Estimates for ideal, clean interfaces

When TbAs (100) [Fm-3m] grown on BaZrO₃ (110) [Pm-3m] is calculated with ML-predicted r2SCAN+rVV10 (remark: this method failed a lab check: work of separation), the work of separation (WoS) is 0.86 J/m².
We ran ML-predicted r2SCAN+rVV10 on NbIr₃ (110) [Pm-3m] grown on BaMg₂P₂ (0001) [P-3m1] (remark: this method failed a lab check: work of separation) and found that its work of separation (WoS) is 3.35 J/m².
We ran ML-predicted r2SCAN+rVV10 on LiPd (0001) [P-6m2] grown on Y₃TaO₇ (110) [C222₁] (remark: this method failed a lab check: work of separation) and found that its work of separation (WoS) is 1.43 J/m².
When Fm-3m CoSi2(110) on I4/mcm Co2B(211) is calculated with ML-predicted r2SCAN+rVV10, the work of separation (WoS) is 4.35 J/m².
We ran ML-predicted r2SCAN+rVV10 on NbAs (001) [I4₁md] grown on MgF₂ (100) [P4₂/mnm] (remark: this method failed a lab check: work of separation) and found that its work of separation (WoS) is 0.82 J/m².
When Cu (110) [Fm-3m] grown on InF₃ (01-12) [R-3c] is calculated with ML-predicted r2SCAN+rVV10 (remark: this method failed a lab check: work of separation), the work of separation (WoS) is 0.99 J/m².
We ran ML-predicted r2SCAN+rVV10 on LaAsTe (001) [Pnma] grown on RbTbSe₂ (10-11) [R-3m] and found that its work of separation (WoS) is 0.75 J/m².
When Zr₅Al₃C (0001) [P6₃/mcm] grown on CuI (10-10) [P6₃mc] is calculated with ML-predicted r2SCAN+rVV10 (remark: this method failed a lab check: work of separation), the work of separation (WoS) is 1.76 J/m².
We ran ML-predicted r2SCAN+rVV10 on WC (11-20) [P-6m2] grown on BaNb₄O₆ (001) [P4/mmm] and found that its work of separation (WoS) is 1.99 J/m².
When NbTe₂ (20-1) [C2/m] grown on LuIr₂ (100) [Fd-3m] is calculated with ML-predicted r2SCAN+rVV10, the work of separation (WoS) is 1.69 J/m².
When LaSn₃ (100) [Pm-3m] grown on Ho₂O₂Se (0001) [P-3m1] is calculated with ML-predicted r2SCAN+rVV10 (remark: this method failed a lab check: work of separation), the work of separation (WoS) is 1 J/m².
When Pm-3m ThRh3(100) on I4/mmm In(101) is calculated with ML-predicted r2SCAN+rVV10, the work of separation (WoS) is 3.82 J/m².